These calculated values have been blurred a little, so none is exact

Q: What does approximate r2SCAN meta-GGA give for H diffusing interstitially in polar orthorhombic HfO$_{2}$ (q = +1)?
A: The migration barrier (along [0 0 1]) is 0.88 eV.